These calculated values have been blurred a little, so none is exact.

Turning to a bilayer with MoTeSe on top of WSSe, the approximate r²SCAN+rVV10 with HSE06 band edges conduction band offset ΔE$_{c}$ (positive if lower in WSSe) amounts to -0.70 eV.
The valence band offset (barrier for holes from GaN into Hf$_{0.8}$Ti$_{0.2}$O$_{2}$) that approximate r²SCAN with hybrid band edges assigns to an a-Hf$_{0.8}$Ti$_{0.2}$O$_{2}$/GaN gate stack (remark: a learned potential made the glass) is about 1.4 eV.
In approximate r²SCAN, the segregation energy E$_{seg}$ from the Si$_{0.75}$Ge$_{0.25}$ interior associated with substitutional Tl on Ge or Si sites at the Si$_{0.75}$Ge$_{0.25}$/Si(110) interface (0.6×10¹⁴ per cm²) (remark: the alloy is an ordered stand-in) is 0.00 eV.
The E$_{c}$ − ε(+/0) obtained with approximate HSE06 for a substitutional P impurity at the Si site next to a substitutional B impurity at the Si site (P$_{Si}$–B$_{Si}$) in zinc-blende carborundum (remark: at or just beyond a band edge in HSE06) is 2.10 eV.
The migration energy for two-dimensional diffusion in the (0 0 1) plane obtained with approximate r²SCAN for interstitial Ti (Ti$_{i}$) diffusion in bulk 2H-molybdenum(IV) sulfide (q = +2, unpaired electrons: 2) (remark: r2SCAN's barrier changed by -0.16 eV from the smaller supercell to the larger, so it may not be converged in the cell's size) is 0.98 eV.
The entry for a MgSiN$_{2}$(010)/PdF$_{4}$(100) stack records the approximate r²SCAN+rVV10 with HSE06 band edges conduction band offset ΔE$_{c}$ (positive if lower in PdF$_{4}$) as about 3.32 eV.
The short answer is that the approximate HSE06+SOC conduction band offset ΔE$_{c}$ (positive if lower in In$_{0.125}$Al$_{0.875}$As$_{0.5625}$P$_{0.4375}$) for In0.125Al0.875As0.5625P0.4375/In0.625Al0.375P on GaAs(001) is 0.16 eV.
Approximate r²SCAN | diffusion of the Mn$_{Ag}$-V$_{Ag}$ complex in fcc elemental silver | Arrhenius activation energy for diffusion | about 1.3 eV
According to approximate HSE06, the metastable E$_{c}$ − ε(2−/3−) for the O self-interstitial next to a substitutional F impurity at the O site (O$_{i}$–F$_{O}$) in orthorhombic HfO$_{2}$ (hafnium dioxide) (Pca2$_{1}$) (remark: the host may rearrange around F_O–O_i(-3)) equals about 0.9 eV.
The approximate r²SCAN prediction for the monovacancy formation energy of diffusion of the Co$_{Ta}$-V$_{Ta}$ complex in bcc tantalum metal is 2.87 eV.
